Surrogate-model predictions

Q: What does ML-estimated HSE06 give for interstitial Cl next to interstitial Co in diamond cubic Si (Fd-3m) (remark: shallow levels aren't counted)?
A: The ε(2+/1+) − Ev is 0.57 eV.

Task: estimate the ML-predicted HSE06 result for a H interstitial paired with Sn on the C site in zinc blende silicon carbide (remark: shallow levels aren't counted).
Answer: ε(1+/1−) − Ev 1.93 eV

Task: estimate the ML-HSE06 result for Se on the O site paired with Na on the In site in bixbyite indium sesquioxide (remark: shallow levels aren't counted).
Answer: ε(0/2−) − Ev 2.3 eV

Q: What does ML-HSE06 give for K on Ga's site next to interstitial Cl in zinc-blende GaAs (F-43m) (remark: shallow levels aren't counted)?
A: The ε(1+/0) − Ev is 0.27 eV.

Task: estimate the estimated HSE06 result for In on the Ge site paired with Al on the Ge site in quartz-type germanium oxide (remark: shallow levels aren't counted).
Answer: ε(1+/0) − Ev 0.81 eV

Task: estimate the ML-HSE06 result for a F interstitial paired with Sn on a lattice site in diamond (carbon) (remark: shallow levels aren't counted).
Answer: ε(0/1−) − Ev 1 eV

Task: estimate the ML-predicted HSE06 result for Re on the Si site paired with K on the Si site in alpha-quartz silicon dioxide (P3221) (remark: shallow levels aren't counted).
Answer: ε(1−/2−) − Ev 3.62 eV

Q: What does estimated HSE06 give for Hf on the Mg site paired with B on the Mg site in MgO (magnesia) (remark: shallow levels aren't counted)?
A: The ε(0/1−) − Ev is 5.87 eV.

Task: estimate the ML-estimated HSE06 result for a Cu interstitial paired with Nb on the Al site in AlAs (aluminum arsenide) (remark: shallow levels aren't counted).
Answer: ε(0/1−) − Ev 1.97 eV

Q: What does ML-HSE06 give for an O self-interstitial paired with Lu on the Hf site in polar orthorhombic hafnium dioxide (Pca21) (remark: shallow levels aren't counted)?
A: The ε(2+/1+) − Ev is 0.52 eV.

Q: What does ML-predicted HSE06 give for an O interstitial paired with F on the Si site in zinc blende Si0.5Ge0.5 (F-43m) (ordered mixed crystal) (remark: shallow levels aren't counted)?
A: The ε(0/1−) − Ev is 0.74 eV.

Task: estimate the ML-HSE06 result for interstitial Cr next to interstitial H in Si2N2O (Cmc21) (remark: shallow levels aren't counted).
Answer: ε(1+/0) − Ev 3.03 eV

Q: What does ML-estimated HSE06 give for Cu on La's site next to interstitial Fe in rhombohedral LaAlO3 (R-3c) (remark: shallow levels aren't counted)?
A: The ε(3+/2+) − Ev is 0.61 eV.

Task: estimate the estimated HSE06 result for B on Y's site next to Lu on Y's site in cubic Y2O3 (Ia-3) (remark: shallow levels aren't counted).
Answer: ε(2−/3−) − Ev 5.64 eV

Q: What does estimated HSE06 give for Be on Zr's site next to Ca on Si's site in ZrSiO4 (I41/amd) (remark: shallow levels aren't counted)?
A: The ε(1−/2−) − Ev is 1.7 eV.

Q: What does ML-predicted HSE06 give for Al on the Zr site paired with Ag on the Zr site in ordered Hf0.5Zr0.5O2 (Pc) (ordered mixed crystal) (remark: shallow levels aren't counted)?
A: The ε(3−/4−) − Ev is 2.14 eV.

Task: estimate the estimated HSE06 result for Si on the In site paired with Mo on the In site in InP (indium(III) phosphide) (remark: shallow levels aren't counted).
Answer: ε(2+/1+) − Ev 0.86 eV

Task: estimate the ML-HSE06 result for Sr on Ga's site next to interstitial Cr in zinc-blende GaSb (F-43m) (remark: shallow levels aren't counted).
Answer: ε(1+/0) − Ev 0.29 eV

Q: What does ML-HSE06 give for B on Al's site next to Ga on Al's site in alpha-Al2O3 (R-3c) (remark: shallow levels aren't counted)?
A: The ε(2+/1+) − Ev is 0.29 eV.

Task: estimate the ML-HSE06 result for C on N's site next to Lu on Ga's site in wurtzite GaN (P63mc) (remark: shallow levels aren't counted).
Answer: ε(5+/3+) − Ev 0.01 eV

Q: What does estimated HSE06 give for Ge on the B site paired with Al on the B site in h-boron nitride (P63/mmc) (remark: shallow levels aren't counted)?
A: The ε(1+/1−) − Ev is 3.22 eV.

Task: estimate the ML-predicted HSE06 result for a Mn interstitial paired with Te on a lattice site in Ge (germanium) (remark: shallow levels aren't counted).
Answer: ε(3+/2+) − Ev 0.1 eV

Q: What does ML-HSE06 give for a vacancy on the S sublattice paired with Mg on the Zn site in cubic zinc(II) sulfide (remark: shallow levels aren't counted)?
A: The ε(1−/2−) − Ev is 3.22 eV.

Q: What does ML-predicted HSE06 give for Ge on Cd's site next to interstitial Cu in zinc-blende CdTe (F-43m) (remark: shallow levels aren't counted)?
A: The ε(3+/1+) − Ev is 0.41 eV.